Q: What does ML-r²SCAN+rVV10 give for Fr14K2TmGe7Pb8 (C2) (temperature: 300)?
A: The mean lattice thermal conductivity with one isotope of each element at 300 K by the Boltzmann equation in r2SCAN is 0.240 W/(m K).